Estimated by a model fitted to DFT

θ-Al2O3, Si-on-Al substitution and the Ag-on-Al substitution on neighbouring sites / ML-estimated HSE06 / energy lowering upon pairing, Ag_Al(-2) + Si_Al(+1) → Ag_Al–Si_Al(-1): 1.2 eV
CaF2 in Fm-3m, beryllium substituting for calcium paired with substitutional tellurium on the fluorine sublattice / ML-estimated HSE06 / binding energy (positive if they attract) (Be_Ca(0) + Te_F(0) → Be_Ca–Te_F(0)): 1.94 eV
zinc-blende AlAs, complex of a Hf_Al substitution and interstitial manganese / surrogate HSE06 / pair binding energy (Hf_Al(0) + Mn_i(0) → Hf_Al–Mn_i(0)): 0.58 eV
cuprite (Cu2O), nearest-neighbor pair of tungsten substituting for copper and tellurium at an oxygen site / estimated HSE06 / reaction energy gain for Te_O(0) + W_Cu(-1) → Te_O–W_Cu(-1): 0.32 eV
wurtzite GaN in P63mc, nearest-neighbor pair of a gallium interstitial and oxygen replacing a nitrogen atom / ML-HSE06 / binding energy (positive if they attract) (O_N(+1) + Ga_i(+1) + e⁻ → O_N–Ga_i(+1)): 0.4 eV
orthorhombic Si2N2O, substitutional W on the Si site paired with one As atom in place of a host O atom at nearest-neighbour distance / ML-predicted HSE06 / binding energy (positive if they attract) (Fermi level at the valence band's top): -0.33 eV
polar orthorhombic HfO2, nearest-neighbour configuration of an extra O atom between lattice sites and an interstitial Cu atom / surrogate HSE06 / binding energy of the pair in charge state +2: 0.21 eV
c-BN, O in place of one N atom beside a F_N substitution / ML-predicted HSE06 / defect-pair binding energy for F_N(0) + O_N(+1) → F_N–O_N(+1): 0.66 eV
bulk 2H-MoS2, niobium on the molybdenum site next to tungsten replacing a molybdenum atom / ML-predicted HSE06 / binding energy with the Fermi level at the conduction band's bottom: -0.13 eV
wurtzite ZnO in P63mc, Ga on Zn's site next to interstitial Li / estimated HSE06 / binding energy when E_F lies at the conduction band's bottom: -0.56 eV
beta-Ga2O3 in C2/m, substitutional Ge on the Ga site and the B-on-Ga substitution on neighbouring sites / ML-predicted HSE06 / binding energy for E_F pinned at the host's own trapped hole's level: -0.22 eV
crystalline InGaZnO4, with Ga and Zn ordered in rows, 1NN complex of a vacancy left by a missing In atom with Te occupying one O site / ML-predicted HSE06 / stabilization energy of the pair in Te_O(0) + v_In(-1) → Te_O–v_In(-1): 3.97 eV